Estimates, from a fitted model

compound | ML-estimated bandgap [eV]
HgRb2Te2, 2.17
GdSrClTe2, 1.82
Cs2NaTbF0.75Cl5.25, 7.11
Ta3Na3SiBO9 (P213), 3.20
CuIn0.49Al0.51Se2, 1.66
Cs2Cd3(Lu4O7)4, 4.52
Pb2RbCl5 (P21/c), 4.31
KGaTe4Cd2, 1.58
Na3V3CuBr2O15, 2.00
CoPO, 0.86
As0.9Sn0.1, 0.75
AgGa2LiO4, 2.97
Eu2NiV2Br2O8, 2.31
K0.05Cs0.95ClO4, 7.72
YAl0.96Ga0.04O3, 7.45
HgGdRbS3, 3.09
Yb2ZrO5, 4.33
La2O3Fe2S1.92Se0.08, 1.68
LiBrO3, 5.66
Sm3Cu3Ta2S8, 0.90
Dy2GeS5, 2.30
Cs2Ti3P2SO15, 3.28
In0.15Ga0.85P, 2.24
K2Ba3Sn2Se8 (Aea2), 2.16